crystal; space group; method; elastic stiffness constant C11 [GPa]
Rh₂Pd₃Ir₄Mn₃La₁₈; P6̄2m; ML-DFT (r2SCAN); 82